compound, space group, system, method, conduction band minimum below the vacuum level [eV]
Sr4Zr5Si4O22, C2/m, "(10-1) surface, from the bulk band edges", ML-r2SCAN, 2.30
ZnFe2Se3, Cc, "(33-1) surface, from the bulk band edges", ML-HSE06, 4.03
monoclinic SrNbF7(0 0 1) surface, #11, from the bulk band edges, ML-HSE06, 4.42
monoclinic Cu2CdGeTe2S2(1 1 -1) surface, #5, from the bulk band edges, ML-r²SCAN+rVV10, 4.74
tetragonal Na3Mn2Si3O12(1 1 2) surface, #88, from the bulk band edges, ML-r²SCAN+U, 5.65
cubic Sr2YTaO6(1 1 1) surface, #225, from the bulk band edges, ML-HSE06, -1.13
orthorhombic HfSO4(1 0 0) surface, #62, from the bulk band edges, ML-HSE06, 3.08
trigonal Tl2SnSb4Te10(0001) surface, #164, from the bulk band edges, ML-HSE06, 3.93